# Output of a DFT surrogate for real and hypothetical materials (not simulated directly)

LaCaMgFeO6 (Pc, #7); ML-HSE06; predicted band gap: 2.5 eV
La9AgBi5Au3S26 (P1, #1); ML-HSE06; predicted band gap: 1.1 eV
C11H12Rh2O4S (P-1, #2); ML-HSE06; predicted band gap: 2.9 eV
MgMn(CN2)2 (R-3m); ML-HSE06; predicted band gap: 4.0 eV
KLi2CeSb2 (P-3m1, #164); ML-HSE06; predicted band gap: 1.2 eV
K2Na11Li11Al8F48 (I4mm, #107); ML-HSE06; predicted band gap: 9.2 eV
La5V6Pd4S3 (P4/mmm, #123); ML-HSE06; predicted band gap: 0.0 eV
TiB3P3C2N11 (P-1, #2); ML-HSE06; predicted band gap: 2.1 eV